A fitted model's guesses for real and hypothetical materials.

Calculations on amorphous Be0.8Sm0.2O1.2 on AlGaAs2 with ML-r2SCAN with hybrid band edges (remark: a learned potential made the glass; this method failed a lab check; 4f levels left out) yield a conduction band offset (CBO, Be<sub>0.8</sub>Sm<sub>0.2</sub>O<sub>1.2</sub> relative to AlGaAs<sub>2</sub>) of 2.0 eV.
With ML-r2SCAN with hybrid band edges, we obtain for the a-Hf<sub>0.7</sub>Be<sub>0.3</sub>O<sub>1.7</sub>/1L-WSe<sub>2</sub> insulator-semiconductor interface (remark: a learned potential made the glass; this method failed a lab check) a conduction band offset (CBO, Hf<sub>0.7</sub>Be<sub>0.3</sub>O<sub>1.7</sub> relative to WSe<sub>2</sub>) of 1.8 eV.
With ML-r2SCAN with hybrid band edges, we obtain for the a-Mg<sub>0.8</sub>In<sub>0.2</sub>O<sub>1.1</sub>/GaN insulator-semiconductor interface (remark: a learned potential made the glass; this method failed a lab check) a conduction band offset (CBO, Mg<sub>0.8</sub>In<sub>0.2</sub>O<sub>1.1</sub> relative to GaN) of -0.3 eV.
With ML-r2SCAN with hybrid band edges, we obtain for the a-Ga<sub>0.6</sub>Ca<sub>0.4</sub>O<sub>1.11</sub>N<sub>0.12</sub>/4H-SiC insulator-semiconductor interface (remark: a learned potential made the glass; this method failed a lab check) a conduction band offset (CBO, Ga<sub>0.6</sub>Ca<sub>0.4</sub>O<sub>1.11</sub>N<sub>0.12</sub> relative to 4H-SiC) of -0.7 eV.
With ML-r2SCAN with hybrid band edges, we obtain for the a-B<sub>0.7</sub>In<sub>0.3</sub>O<sub>0.91</sub>N<sub>0.39</sub>/GaN insulator-semiconductor interface (remark: a learned potential made the glass; this method failed a lab check) a conduction band offset (CBO, B<sub>0.7</sub>In<sub>0.3</sub>O<sub>0.91</sub>N<sub>0.39</sub> relative to GaN) of 1.2 eV.
With ML-r2SCAN with hybrid band edges, we obtain for the a-Nd<sub>0.6</sub>Ga<sub>0.4</sub>O<sub>0.91</sub>N<sub>0.39</sub>/1L-WS<sub>2</sub> insulator-semiconductor interface (remark: a learned potential made the glass; this method failed a lab check; 4f levels left out) a conduction band offset (CBO, Nd<sub>0.6</sub>Ga<sub>0.4</sub>O<sub>0.91</sub>N<sub>0.39</sub> relative to WS<sub>2</sub>) of 2.1 eV.
Calculations on the a-Zr<sub>0.9</sub>Mg<sub>0.1</sub>O<sub>1.9</sub>/1L-MoS<sub>2</sub> insulator-semiconductor interface with ML-r2SCAN with hybrid band edges (remark: a learned potential made the glass; this method failed a lab check) yield a conduction band offset (CBO, Zr<sub>0.9</sub>Mg<sub>0.1</sub>O<sub>1.9</sub> relative to MoS<sub>2</sub>) of 2.1 eV.
Calculations on the a-P<sub>0.7</sub>Sm<sub>0.3</sub>O<sub>2.2</sub>/4H-SiC insulator-semiconductor interface with ML-r2SCAN with hybrid band edges (remark: a learned potential made the glass; this method failed a lab check; 4f levels left out) yield a conduction band offset (CBO, P<sub>0.7</sub>Sm<sub>0.3</sub>O<sub>2.2</sub> relative to 4H-SiC) of 3.7 eV.
With ML-r2SCAN with hybrid band edges, we obtain for the a-La<sub>0.6</sub>Ga<sub>0.4</sub>O<sub>1.5</sub>/4H-SiC insulator-semiconductor interface (remark: a learned potential made the glass; this method failed a lab check) a conduction band offset (CBO, La<sub>0.6</sub>Ga<sub>0.4</sub>O<sub>1.5</sub> relative to 4H-SiC) of 0.1 eV.
With ML-r2SCAN with hybrid band edges, we obtain for the a-Sn<sub>0.9</sub>Y<sub>0.1</sub>O<sub>1.95</sub>/1L-MoSe<sub>2</sub> insulator-semiconductor interface (remark: a learned potential made the glass; this method failed a lab check) a conduction band offset (CBO, Sn<sub>0.9</sub>Y<sub>0.1</sub>O<sub>1.95</sub> relative to MoSe<sub>2</sub>) of -1.5 eV.
Calculations on the a-GeO<sub>2</sub>/Ge<sub>7</sub>Sn insulator-semiconductor interface with ML-r2SCAN with hybrid band edges (remark: a learned potential made the glass; this method failed a lab check) yield a conduction band offset (CBO, GeO<sub>2</sub> relative to Ge<sub>7</sub>Sn) of 1.7 eV.
Calculations on the a-Pb<sub>0.5</sub>Zn<sub>0.5</sub>O<sub>0.73</sub>N<sub>0.18</sub>/4H-SiC insulator-semiconductor interface with ML-r2SCAN with hybrid band edges (remark: a learned potential made the glass; this method failed a lab check) yield a conduction band offset (CBO, Pb<sub>0.5</sub>Zn<sub>0.5</sub>O<sub>0.73</sub>N<sub>0.18</sub> relative to 4H-SiC) of -1.1 eV.
With ML-r2SCAN with hybrid band edges, we obtain for the a-Hf<sub>0.7</sub>Ta<sub>0.3</sub>O<sub>2.15</sub>/Ge insulator-semiconductor interface (remark: a learned potential made the glass; this method failed a lab check) a conduction band offset (CBO, Hf<sub>0.7</sub>Ta<sub>0.3</sub>O<sub>2.15</sub> relative to Ge) of 2.3 eV.
Calculations on the a-Y<sub>0.7</sub>P<sub>0.3</sub>O<sub>1.8</sub>/1L-MoTe<sub>2</sub> insulator-semiconductor interface with ML-r2SCAN with hybrid band edges (remark: a learned potential made the glass; this method failed a lab check) yield a conduction band offset (CBO, Y<sub>0.7</sub>P<sub>0.3</sub>O<sub>1.8</sub> relative to MoTe<sub>2</sub>) of 2.8 eV.
With ML-r2SCAN with hybrid band edges, we obtain for the a-La<sub>0.8</sub>P<sub>0.2</sub>O<sub>1.7</sub>/Ge insulator-semiconductor interface (remark: a learned potential made the glass; this method failed a lab check) a conduction band offset (CBO, La<sub>0.8</sub>P<sub>0.2</sub>O<sub>1.7</sub> relative to Ge) of 3.2 eV.
Calculations on the a-Ti<sub>0.7</sub>Si<sub>0.3</sub>O<sub>2</sub>/1L-MoS<sub>2</sub> insulator-semiconductor interface with ML-r2SCAN with hybrid band edges (remark: a learned potential made the glass; this method failed a lab check) yield a conduction band offset (CBO, Ti<sub>0.7</sub>Si<sub>0.3</sub>O<sub>2</sub> relative to MoS<sub>2</sub>) of 0.9 eV.